Learned estimates of DFT results for known or invented materials (not calculations):

We ran ML-r²SCAN+rVV10 on amorphous Si90Ir10 oxynitride with 51% N (remark: a learned potential made the glass) and found that its Young's modulus is 163 GPa.
We ran ML-r²SCAN+rVV10 on glassy Na0.54Ca0.46OxNy (N/(N+O) = 0.16) (remark: a learned potential made the glass) and found that its Young's modulus is 44.9 GPa.
When amorphous As26Ge13Ga18Se43 is calculated with ML-r²SCAN+rVV10 (remark: a learned potential made the glass), the Young's modulus is 31.5 GPa.
When glassy B0.42Si0.38C0.2 (2.492 g/cm3) is calculated with ML-r²SCAN+rVV10 (remark: a learned potential made the glass), the Young's modulus is 205 GPa.